Machine-learning estimates, not calculations

{"formula": "K2PtCl6(100) on top of Ca4As2O(001)", "xc": "ML-estimated r2SCAN+rVV10", "interfacial work of separation [J/m2]": 0.55}
{"formula": "TiRe(100) on top of WC(11-20)", "xc": "ML-estimated r2SCAN+rVV10", "interfacial work of separation [J/m2]": 5.73}
{"formula": "film of Ir(111) on NaCl(110) (rock salt type)", "xc": "ML-estimated r2SCAN+rVV10", "remark": "this method failed a lab check: a work of adhesion's change between two substrates", "interfacial work of separation [J/m2]": 0.61}
{"formula": "RuAl(110) on Ga2O3(010) (β-gallia structure)", "xc": "ML-estimated r2SCAN+rVV10", "remark": "this method failed a lab check: a work of adhesion's change between two substrates", "interfacial work of separation [J/m2]": 2.39}
{"formula": "Fm-3m ScB12(100) on I4/mmm BaO2(001)", "xc": "ML-estimated r2SCAN+rVV10", "remark": "this method failed a lab check: work of separation", "interfacial work of separation [J/m2]": 4.34}
{"formula": "MgAg(110) on top of Sb2Se3(100)", "xc": "ML-estimated r2SCAN+rVV10", "remark": "this method failed a lab check: work of separation", "interfacial work of separation [J/m2]": 0.95}
{"formula": "PdAs2(100) on top of NbGa3(001)", "xc": "ML-estimated r2SCAN+rVV10", "interfacial work of separation [J/m2]": 2.22}
{"formula": "HoTl(110) on top of CuTe(001)", "xc": "ML-estimated r2SCAN+rVV10", "interfacial work of separation [J/m2]": 1.21}
{"formula": "Ba2HfS4(001) on top of ZnAl2Se4(100)", "xc": "ML-estimated r2SCAN+rVV10", "interfacial work of separation [J/m2]": 0.2}
{"formula": "W2B(001) on top of InGaP2(001) [zincblende (100)]", "xc": "ML-estimated r2SCAN+rVV10", "remark": "this method failed a lab check: work of separation", "interfacial work of separation [J/m2]": 3.68}
{"formula": "cubic TaN(100) on top of Pt(100)", "xc": "ML-estimated r2SCAN+rVV10", "interfacial work of separation [J/m2]": 4.43}
{"formula": "VH2(110) on top of PtCoO2(01-12)", "xc": "ML-estimated r2SCAN+rVV10", "interfacial work of separation [J/m2]": 3.09}
{"formula": "Ni3Se2(10-11) on top of Ca3PN(100)", "xc": "ML-estimated r2SCAN+rVV10", "remark": "this method failed a lab check: work of separation", "interfacial work of separation [J/m2]": 1.24}
{"formula": "film of TiN(001) on Ta2O5(111) (B-type pentoxide type)", "xc": "ML-estimated r2SCAN+rVV10", "remark": "this method failed a lab check: a work of adhesion's change between two substrates", "interfacial work of separation [J/m2]": 1.1}
{"formula": "Al(100) on top of MgAl2O4(110)", "xc": "ML-estimated r2SCAN+rVV10", "remark": "this method failed a lab check: work of separation", "interfacial work of separation [J/m2]": 1.21}
{"formula": "P63/mmc Ti2AlC(0001) on F-43m CdTe(110)", "xc": "ML-estimated r2SCAN+rVV10", "remark": "this method failed a lab check: work of separation", "interfacial work of separation [J/m2]": 2.26}